amorphous Ge21Si13Se66
functional: ML-r2SCAN+D3
remark: a learned potential made the glass
predicted electronic band gap ignoring tail states: 1.81 eV

amorphous As29Si21Sb7Te40Se3
functional: ML-r2SCAN+D3
remark: a learned potential made the glass
energy of formation per atom: 0.04 eV/atom

monoclinic Hf3N4 (1 1 -1) surface [C2/c, No. 15], from the bulk band edges
functional: ML-HSE06
valence band maximum below the vacuum level: 5.34 eV

MgO(001) covered by Ga(010)
functional: ML-r2SCAN+rVV10 with HSE06 band edges
n-SBH: 4.43 eV

monoclinic KBa7SbAs3P [P2_1/c, No. 14]
functional: ML-HSE06
predicted band-gap energy: 1.43 eV

amorphous (Al2O3)0.264(Nb2O5)0.164(HfO2)0.343(TiO2)0.229
functional: ML-r2SCAN+rVV10
remark: a learned potential made the glass
mass per unit volume: 5.37 g/cc

hexagonal Ti2AlSe (10-10) surface [P6_3/mmc, No. 194]
functional: ML-r2SCAN
energy of oxygen adsorption with the regularized-restored SCAN (r²SCAN) functional: -2.38 eV

monoclinic Cs2PaS3 [C2/m, No. 12]
functional: ML-r2SCAN+rVV10
formation enthalpy: -1.79 eV/atom

monoclinic Na5InSe4 (1 0 1) surface [P2_1/m, No. 11]
functional: ML-r2SCAN
valence band maximum below the vacuum level: 4.28 eV

Zn0.375Cd0.625S0.6875Te0.3125/Zn0.1875Cd0.8125Se0.9375Te0.0625 on CdS0.5625Se0.4375(110)
functional: ML-HSE06 + spin-orbit coupling
remark: this method failed a lab check
electron barrier from Zn0.375Cd0.625S0.6875Te0.3125 into Zn0.1875Cd0.8125Se0.9375Te0.0625: -0.13 eV

cubic PTl [F-43m, No. 216]
functional: ML-HSEsol
remark: without LO-TO splitting
highest optical phonon frequency at Γ: 295 1/cm

CsRh5S8 [C2/m]
functional: ML-r2SCAN
shear modulus: 38.1 GPa

tetragonal FeSc2TaS6 (1 1 8) surface [I-4m2, No. 119]
functional: ML-r2SCAN
workfunction: 4.90 eV

amorphous Si15As20Se43Te22
functional: ML-r2SCAN+rVV10
remark: a learned potential made the glass
elastic modulus (E): 14.5 GPa

orthorhombic Pb3ZrTi2O9 [Pmm2, No. 25], Al_Ti, under the most favorable growth conditions for the defect
functional: ML-r2SCAN with HSE06 band edges
remark: further charges may be stable
formation energy with the Fermi level at midgap: -0.02 eV

CaSiAs2S6 [P21/c], As and Ca on each other's sites, charge: 0
functional: ML-r2SCAN+rVV10
formation energy of a pair of neighbouring anti-site defects: 1.44 eV